Surrogate-model predictions

Ni3Ge(111)/Sb2Te(0001) stack by ML-r²SCAN+rVV10 -> work of separation 1.53 J/m²
iron platinum (001)/Nb3Al2C(100) stack by ML-r²SCAN+rVV10 -> work of separation 4.29 J/m²
tungsten monoboride (001)/dimolybdenum carbide (111) stack by ML-r²SCAN+rVV10 -> work of separation 4.08 J/m²
thallium iodide (111)/BaMg2P2(10-11) stack by ML-r²SCAN+rVV10 -> work of separation 0.44 J/m²
Fm-3m Ag(100) on P63/mmc NiSb(10-11) by ML-r²SCAN+rVV10 -> work of separation 2.24 J/m²
cesium lead fluoride (110)/aluminum tantalate (010) stack by ML-r²SCAN+rVV10 -> work of separation 1.05 J/m²
chromium aluminum carbide (10-10)/gallium arsenide (110) stack by ML-r²SCAN+rVV10 (remark: this method failed a lab check: work of separation) -> work of separation 1.14 J/m²
indium(101)/LiGa(110) stack by ML-r²SCAN+rVV10 -> work of separation 1.07 J/m²
terbium arsenide (100)/lead selenide (100) stack by ML-r²SCAN+rVV10 (remark: this method failed a lab check: work of separation) -> work of separation 0.53 J/m²
beryllium(10-10)/lanthanum monoselenide (100) stack by ML-r²SCAN+rVV10 -> work of separation 1.62 J/m²
chrome carbide (001)/titanium aluminide (110) stack by ML-r²SCAN+rVV10 -> work of separation 4.55 J/m²
potassium magnesium hydride (110)/zinc aluminate (110) stack by ML-r²SCAN+rVV10 -> work of separation 2.19 J/m²
tantalum hemicarbide (0001)/PrHg(111) stack by ML-r²SCAN+rVV10 -> work of separation 2.77 J/m²
P63/mcm Zr5Si3(0001) on P63/mmc WS2(0001) by ML-r²SCAN+rVV10 (remark: this method failed a lab check: work of separation) -> work of separation 1.25 J/m²
tin(100)/SrPd5(11-21) stack by ML-r²SCAN+rVV10 -> work of separation 2.72 J/m²
cubic cadmium selenide (110)/YNiSb(100) stack by ML-r²SCAN+rVV10 -> work of separation 1.12 J/m²
CoSn(10-10)/gold(100) stack by ML-r²SCAN+rVV10 -> work of separation 2.56 J/m²
Fm-3m Al(111) on Cmce CoGe2(111) by ML-r²SCAN+rVV10 -> work of separation 1.87 J/m²
Fddd Sc2S3(001) on P-4m2 InGaAs2(100) [zincblende (110)] by ML-r²SCAN+rVV10 -> work of separation 0.53 J/m²
lanthanum fluoride selenide (0001)/thorium silicate (100) stack by ML-r²SCAN+rVV10 -> work of separation 1.03 J/m²
Ta3AlC2(0001)/rhombohedral molybdenum disulfide (0001) stack by ML-r²SCAN+rVV10 (remark: this method failed a lab check: work of separation) -> work of separation 2.12 J/m²
PtIn2(111)/Ti6Ge5(011) stack by ML-r²SCAN+rVV10 -> work of separation 2.22 J/m²
P4/mbm V3B2(201) on F-43m Li2AgSb(110) by ML-r²SCAN+rVV10 (remark: this method failed a lab check: work of separation) -> work of separation 2.13 J/m²
Pt3Ge(101)/PrMg(100) stack by ML-r²SCAN+rVV10 -> work of separation 3.74 J/m²
wurtzite-type gallium nitride (11−20) with an iridium(111) overlayer by ML-r²SCAN+rVV10 (remark: this method failed its lab check) -> work of separation 2.23 J/m²
barium carbonate (001)/ilmenite-type calcium stannate (01-12) stack by ML-r²SCAN+rVV10 -> work of separation 1.01 J/m²
neodymium monosulfide (100)/tetragonal germanium dioxide (100) stack by ML-r²SCAN+rVV10 (remark: this method failed a lab check: work of separation) -> work of separation 1.52 J/m²
LuMg(110)/NdHg(111) stack by ML-r²SCAN+rVV10 -> work of separation 2 J/m²
NbAu2(10-10)/zirconium nitride (100) stack by ML-r²SCAN+rVV10 -> work of separation 2.66 J/m²
cubic lanthanum(111)/praseodymium(0001) stack by ML-r²SCAN+rVV10 -> work of separation 1.91 J/m²
Na3AgO2(110)/zinc silicon arsenide (101) stack by ML-r²SCAN+rVV10 -> work of separation 1.1 J/m²
copper(100)/rubidium sulfide (110) stack by ML-r²SCAN+rVV10 (remark: this method failed a lab check: work of separation) -> work of separation 0.82 J/m²